Surrogate-model predictions

{"compound": "Cu (110) [Fm3̄m]/Ca₃PN (110) [Pm3̄m] stack", "method": "estimated r2SCAN+rVV10", "remark": "this method failed a lab check: work of separation", "work of interfacial separation [J/m^2]": 1.8}
{"compound": "Ta₂Si (211) [I4/mcm]/VH₂ (111) [Fm3̄m] stack", "method": "estimated r2SCAN+rVV10", "work of interfacial separation [J/m^2]": 3.37}
{"compound": "YSi₂ (101̄0) [P6/mmm]/K₂SiF₆ (111) [Fm3̄m] stack", "method": "estimated r2SCAN+rVV10", "remark": "this method failed a lab check: work of separation", "work of interfacial separation [J/m^2]": 0.18}
{"compound": "Ibam Ba2ZnSb2(010) on I-42m Cu2HgSiTe4(110)", "method": "estimated r2SCAN+rVV10", "work of interfacial separation [J/m^2]": 0.78}
{"compound": "MgAg (111) [Pm3̄m]/MgCl₂ (0001) [P3̄m1] stack", "method": "estimated r2SCAN+rVV10", "remark": "this method failed a lab check: work of separation", "work of interfacial separation [J/m^2]": 0.21}
{"compound": "AlGaAs₂ (001) [P4̄m2] [zincblende (100)]/AgCuS (110) [Cmcm] stack", "method": "estimated r2SCAN+rVV10", "work of interfacial separation [J/m^2]": 1.09}
{"compound": "Th (100) [Fm3̄m]/V (100) [Im3̄m] stack", "method": "estimated r2SCAN+rVV10", "work of interfacial separation [J/m^2]": 2.67}
{"compound": "Bi₂O₂Te (101) [I4/mmm]/InVO₄ (010) [Cmcm] stack", "method": "estimated r2SCAN+rVV10", "work of interfacial separation [J/m^2]": 0.6}
{"compound": "CuAu (001) [P4/mmm]/ScNiSb (110) [F4̄3m] stack", "method": "estimated r2SCAN+rVV10", "remark": "this method failed a lab check: work of separation", "work of interfacial separation [J/m^2]": 2.51}
{"compound": "Pnma SrCaSi(100) on Pnnm RuP2(001)", "method": "estimated r2SCAN+rVV10", "work of interfacial separation [J/m^2]": 2}
{"compound": "P63/mmc Co(10-11) on P63/mmc Na3As(0001)", "method": "estimated r2SCAN+rVV10", "remark": "this method failed a lab check: work of separation", "work of interfacial separation [J/m^2]": 1.3}
{"compound": "Ni₂Ge (100) [Pnma]/GeTe (112̄0) [R3m] stack", "method": "estimated r2SCAN+rVV10", "remark": "this method failed a lab check: work of separation", "work of interfacial separation [J/m^2]": 1.48}